amorphous Hf46Lu41La13 oxide by ML-r2SCAN+rVV10 (remark: a learned potential made the glass) => elastic modulus (E) 124 GPa
Al(111) on InTaO4(010) (wolframite structure) by ML-r2SCAN+rVV10 with HSE06 band edges => n-type Schottky barrier 1.09 eV
TiRh3 on Ga2AsP(110) by ML-r2SCAN => interfacial energy 0.12 J/m^2
In0.625Ga0.375As/InAs on InAs(001) by ML-HSE06 + SOC (remark: this method failed a lab check) => conduction-band edge of InAs above that of In0.625Ga0.375As -0.03 eV
tetragonal AlIr14Si (P4/mmm) by ML-r2SCAN => estimated Eg 0.00 eV
monoclinic SnInAg5 (C2/c) by ML-r2SCAN => estimated Eg 0.00 eV
rhombohedral Mn3KRb2Br9 (R-3m) by ML-r2SCAN+U+rVV10 (remark: without LO-TO splitting) => highest optical phonon frequency at Γ 219 1/cm
orthorhombic Sn4TlRu (Cmcm) by ML-r2SCAN => B0 64 GPa